CoP<sub>3</sub>O<sub>9</sub> [Cc, no. 9] by ML-r2SCAN (remark: without LO-TO splitting) => highest zone-center phonon 1292 cm-1
Fm-3m HfC(100)/P6<sub>3</sub>/mmc Os(10-10), fit 2 by ML-r2SCAN+rVV10 (remark: this method failed a lab check) => work of separation 3.60 J/m²